Surrogate-model predictions for materials that may not exist (not simulated directly):

Calculations on P63/mmc Hf(0001) on R3m GeTe(11-20) with ML-r²SCAN+rVV10 with HSE06 band edges (remark: this method failed a lab check) yield an electron Schottky barrier of 0.4 eV.
With ML-r²SCAN+rVV10, we obtain for Rb2NaBi7PbSe13 (Pnma) an effective mass (holes) of 1.3 m₀.